amorphous GeTeSe (atomic ratio Ge:Te:Se = 48:45:7) by ML-r²SCAN+rVV10 (remark: a learned potential made the glass) → density 5.44 g/cm³
amorphous Si20.6Hf18.3O27.5N33.6 by ML-r²SCAN+rVV10 (remark: a learned potential made the glass) → density 6.39 g/cm³
amorphous CoWB (atomic ratio Co:W:B = 78:9:13) by ML-DFT-r2SCAN (remark: a learned potential made the glass) → density 10.03 g/cm³
amorphous Nb20.1Sc11.8O68.1 by ML-r²SCAN+rVV10 (remark: a learned potential made the glass) → density 4.38 g/cm³
amorphous Zn17.9Sn17.1Ga2.4Hf2.4O60.3 by ML-r²SCAN+rVV10 (remark: a learned potential made the glass) → density 6.44 g/cm³
amorphous GeSb (atomic ratio Ge:Sb = 51:49) by ML-r²SCAN+rVV10 (remark: a learned potential made the glass) → density 5.66 g/cm³
amorphous Si46Al37Zr17 oxynitride with 19% N by ML-r²SCAN+rVV10 (remark: a learned potential made the glass) → density 3.28 g/cm³
amorphous Fe49Ge37Ti14 oxide by ML-r²SCAN+rVV10 (remark: a learned potential made the glass) → density 4.49 g/cm³
amorphous B30.8Al9.2O60 by ML-r²SCAN+rVV10 (remark: a learned potential made the glass) → density 2.06 g/cm³
amorphous Ba4Sb by ML-r²SCAN+rVV10 (remark: a learned potential made the glass) → density 4.79 g/cm³
amorphous GeAsS (atomic ratio Ge:As:S = 18:55:27) by ML-r²SCAN+rVV10 (remark: a learned potential made the glass) → density 4.08 g/cm³
amorphous GaInTe (atomic ratio Ga:In:Te = 21:4:75) by ML-r²SCAN+rVV10 (remark: a learned potential made the glass) → density 5.51 g/cm³
amorphous Zr34Hf1.8O49.4N14.8 by ML-r²SCAN+rVV10 (remark: a learned potential made the glass) → density 5.79 g/cm³
amorphous TaCa (atomic ratio Ta:Ca = 79:21) by ML-DFT-r2SCAN (remark: a learned potential made the glass) → density 11.08 g/cm³
amorphous Si36Zn31Ge20Hf13 oxide by ML-r²SCAN+rVV10 (remark: a learned potential made the glass) → density 4.50 g/cm³
amorphous Si20.38P6.56Mg6.91Ge0.69O65.46 by ML-r²SCAN+rVV10 (remark: a learned potential made the glass) → density 2.45 g/cm³